Estimates, from a fitted model

# ML-estimated characteristic Debye temperature [K]; ML-estimated volume per atom [Å^3]; ML-estimated enthalpy of formation [eV atom⁻¹]
Sr2Zn2FeP2O2 is 303 16.7 -1.57
NdGe66 is 333 23 -0.02
Ta3Si is 283 16.7 -0.35
MnCo2 is 431 12.1 -0.12
YMn6O6 is 442 12.1 -2.13
EuV2 is 203 20 0.09
Cd3Fe2Si3O12 is 535 11.0 -2.27
Na2Ti2Gd2O is 240 23 -0.83
Hf2Rh2Bi is 222 18.9 -0.78
LaFePO0.99F0.01 is 362 16.8 -2.13
DyTiNi2N2 is 443 11.8 -1.14
ZrMoC2 is 700 11.5 -0.65
YbNi8.2Ge3.8 (I4/mmm) is 325 12.8 -0.42
Be4As6Pd7 is 248 14.3 -0.42
Sr2CuTe0.73W0.27O6 is 398 12.5 -2.25
CaC5 is 570 10.7 -0.09
Hf2Zr2BiClO9 is 366 13.7 -3.17
RuGe0.23Sb2P0.77 is 315 20 -0.28
TiMn0.5Ir2.5B2 is 394 11.5 -0.65
ErCrGe3 is 279 17.6 -0.46
YFeSi3 is 478 15.9 -0.56
YV6Ge6 is 520 15.3 -0.46
K2PdBi2 is 136 34 -0.44
AgIrS2 is 203 18.8 -0.33